Estimates, from a fitted model

# ML-estimated band gap [electronvolts]; ML-estimated Young's modulus [gigapascals]; ML-estimated bulk modulus [gigapascals]; ML-estimated shear modulus μ [GPa]; ML-estimated thermal conductivity κ [W/mK]
SrMgSi2O6: 7.6 160 104 67 4.24
CaCe2Se4: 1.9 76 59 29.4 1.26
Sn0.47Ge0.53Se: 1.0 41.4 37.1 17.1 0.96
BiCl3HgSe: 2.7 28.1 26.6 10.7 0.369
BCd2ClN2 (No. 61): 2.7 65 71 24.4 3.27
CeKSnSe0.75S3.25: 2.1 36.8 26.5 14.2 1.05
Sr2GaSbSe5: 1.9 54 42.7 20.9 0.60
CdAg2GeO4: 1.9 36.7 87 13.5 1.52
scandium manganese cobalt oxide (Sc2MnCoO6): 1.6 206 191 79 3.50
Tl3Ho(PS4)2: 2.5 36.9 26.1 14.5 0.59
sodium telluride (NaTe3): 0.72 24.1 17.9 9.3 1.01
ScH5CSbO4F: 4.0 34.3 27.5 13.2 1.30
holmium gadolinium nickel antimonide (Ho0.4Gd0.6NiSb): 0.16 135 95 56 2.49
lutetium cerium vanadium oxide (Lu0.2Ce0.8VO4): 2.0 124 124 45.3 3.32
cesium titanium molybdenum oxide (CsTi0.4Mo1.6O6): 3.0 55 40.8 21.3 1.24
Rb2NaCeCl6 (Fm-3m): 3.7 25.6 20.7 9.9 0.83
tin aluminum oxide (Sn0.5Al0.5O2): 4.6 297 222 114 18.4
Pb0.84Ge0.16Se: 0.27 60 47.7 23.2 0.87
gold carbide (Au4C3): 1.5 72 83 27.3 13.2
gallium copper sulfide (Ga1.5Cu0.65S2.35): 2.4 87 76 33.9 3.82
RbAgS2: 1.9 24.5 19.8 9.4 0.67
ZrWO4: 1.3 270 225 104 5.6
Mg6Si6O24H12: 7.5 91 59 36.2 4.76
Zn1.1Au0.75Ga1.05Ge0.1O4: 2.7 134 141 50 3.68
BiGe4N4O4Rb: 3.0 105 71 42.5 3.07
BrHgSe: 2.2 25.5 20.4 9.6 0.488
LiY0.4Sb0.6Te2: 0.57 46.1 31.4 18.6 0.76
Ba3GeSb2Se8: 1.1 42.7 32.5 16.7 0.477
BV2BiO8: 2.4 88 74 34.4 2.06
Ag1.6Ba0.875Sr0.375Si0.98Se4: 2.0 45.9 43.0 17.9 0.439
Ni0.01Zn0.99SeO4: 4.3 91 70 35.5 3.40
nickel chromium selenide (NiCrSe4) (No. 13): 0.36 98 71 38.6 2.47